Calculated results with some random noise added

[approximate HSE] monoclinic hafnia, complex of a Lu substitutional on Hf and a Sn substitutional on Hf: binding energy (positive if they attract) (Fermi level at the conduction band's bottom) = 0 eV
[approximate HSE] gallium nitride, complex of a Ca substitutional on Ga and a Mn substitutional on Ga: binding energy (positive if they attract) (Ca_Ga(0) + Mn_Ga(+1) → Ca_Ga–Mn_Ga(+1)) = 0.82 eV
[approximate HSE] 4H-SiC (space group P63mc), B on Si's site next to Cl on C's site: transition level above valence band (+2/+1) = 2.26 eV